trigonal AgRu2 (P-3m1) by ML-r2SCAN+rVV10 → shear modulus 85 GPa
orthorhombic Zn2Ga5Al (Immm) by ML-r²SCAN → shear modulus 11.6 GPa
hexagonal Ti6RuGa2 (P-62m) by ML-r²SCAN → shear modulus 63 GPa
rhombohedral Sb2(SeO6)(SO4)2 (R-3) by ML-r2SCAN+rVV10 → shear modulus 36.1 GPa
monoclinic C12H14O2S (P2_1) by ML-r2SCAN+rVV10 → shear modulus 5.1 GPa
rhombohedral CrRuF6 (R-3) by ML-r²SCAN → shear modulus 39.8 GPa
Au3TiTe3 (R-3) by ML-r²SCAN → shear modulus 20.3 GPa
monoclinic Sc2Ga2Ag3 (C2/m) by ML-r²SCAN → shear modulus 40.3 GPa